Q: What does ML-r2SCAN+rVV10 give for a-Ga37In3Te60 (at.%) (remark: a learned potential made the glass)?
A: The density is 5.39 g/cm³.

Q: What does ML-r2SCAN+rVV10 give for amorphous Si71P29 oxynitride with 62% N (remark: a learned potential made the glass)?
A: The density is 2.88 g/cm³.

Q: What does ML-r2SCAN+rVV10 give for a-ZnO–SiO2 (89 mol% ZnO, 11 mol% SiO2) (remark: a learned potential made the glass)?
A: The density is 5.09 g/cm³.

Task: estimate the ML-r2SCAN+rVV10 result for amorphous Ti86Hf14 oxide (remark: a learned potential made the glass).
Answer: density 4.80 g/cm³

Q: What does ML-r2SCAN+rVV10 give for a-Ag17Ge20Te59Se4 (at.%) (remark: a learned potential made the glass)?
A: The density is 6.15 g/cm³.

Q: What does ML-r2SCAN+rVV10 give for amorphous In90N10 oxide (remark: a learned potential made the glass)?
A: The density is 6.68 g/cm³.

Q: What does ML-r2SCAN+rVV10 give for a-Zr0.29Si0.28Hf0.22Ba0.21O0.82N0.65 (remark: a learned potential made the glass)?
A: The density is 5.73 g/cm³.

Q: What does ML-r2SCAN+rVV10 give for a-Nb49Ge19Sb18P14 (at.%) (remark: a learned potential made the glass)?
A: The density is 7.19 g/cm³.

Task: estimate the ML-r2SCAN+rVV10 result for a-BaO–Nb2O5–ZrO2–La2O3 (62.9 mol% BaO, 22 mol% Nb2O5, 11.3 mol% ZrO2, 3.8 mol% La2O3) (remark: a learned potential made the glass).
Answer: density 5.10 g/cm³

Q: What does ML-r2SCAN+rVV10 give for a-In21Ge8S71 (at.%) (remark: a learned potential made the glass)?
A: The density is 3.46 g/cm³.

Q: What does ML-r2SCAN meta-GGA give for amorphous Fe59Co14P27 alloy (at.%) (remark: a learned potential made the glass)?
A: The density is 7.11 g/cm³.

Q: What does ML-r2SCAN+rVV10 give for amorphous B67Al33 oxynitride with 49% N (remark: a learned potential made the glass)?
A: The density is 2.41 g/cm³.

Q: What does ML-r2SCAN+rVV10 give for a-SiO2–La2O3–Al2O3–P2O5 (86.4 mol% SiO2, 5.7 mol% La2O3, 4 mol% Al2O3, 4 mol% P2O5) (remark: a learned potential made the glass)?
A: The density is 2.72 g/cm³.

Task: estimate the ML-r2SCAN+rVV10 result for amorphous Ga33Ge30Te27Se10 (remark: a learned potential made the glass).
Answer: density 5.29 g/cm³

Task: estimate the ML-r2SCAN+rVV10 result for amorphous Ti39Lu31Hf16Zn14 oxide (remark: a learned potential made the glass).
Answer: density 6.96 g/cm³

Task: estimate the ML-r2SCAN+rVV10 result for a-Hf0.87La0.13O1.07N0.58 (remark: a learned potential made the glass).
Answer: density 9.36 g/cm³